hexagonal GaZn2Ni3 (space group #191) | ML-r²SCAN | phonon-limited resistivity at 300 K: 7.7 μΩ cm
amorphous Zn0.41Zr0.33Hf0.26Ox | ML-r²SCAN with HSE06's shift (remark: a learned potential made the glass; this method failed a lab check) | estimated Tauc gap: 4.81 eV
trigonal TiGaN (space group #156) | ML-r²SCAN | shear modulus: 84 GPa
FeNi5Pt6 (space group Immm), (001) surface | ML-r²SCAN | surface energy: 2.19 J/m2
InxAl1−xAs (x = 0.1875)/Al0.1875Ga0.8125As0.8125P0.1875 heterojunction (substrate: InSb(001)) | ML-HSE06 + SOC (remark: this method failed a lab check) | electron barrier from the first layer into the second: -0.51 eV
Pb2Ti3O8 (space group C2/m), interstitial H | ML-DD-RSH-CAM (remark: further charges may be stable) | transition level above valence band (0/-1): 3.14 eV
C10H8I3F2Sb (space group P-1) | ML-HSE | estimated band gap: 2.69 eV
amorphous titanium germanium zirconium oxide (Ge/(Ti+Ge+Zr) = 0.23, Zr/(Ti+Ge+Zr) = 0.09) | ML-r²SCAN (remark: a learned potential made the glass) | static dielectric constant: 21.0
Sc2Te2S (space group Fddd) | ML-r²SCAN+rVV10 | mean electron mass: 0.50 m_e
cubic MgPdFSn (space group #216) | ML-r²SCAN | energy of formation: -1.41 eV/atom
InGaP2(001) contacted by NbH2 | ML-r²SCAN with HSE06 band edges (remark: this method failed a lab check) | electron barrier: 0.75 eV
Ca5Ir5Br12Cl18 (space group C2/m) | ML-HSE | estimated band gap: 0.07 eV
amorphous Pb66Fe34 oxynitride with 83% N | ML-r²SCAN (remark: a learned potential made the glass) | static dielectric constant: 22.0
monoclinic MgGeBr4 (space group #12) | ML-r²SCAN+rVV10 | hole mass: 1.09 m_e
triclinic Cu3Fe2La7S16(101) slab (space group #2), from the bulk band edges | ML-r²SCAN | ionization energy: 5.32 eV
orthorhombic Be2Tm2SiO7 (space group #62) | ML-r²SCANh (remark: 4f levels left out) | estimated band gap: 6.89 eV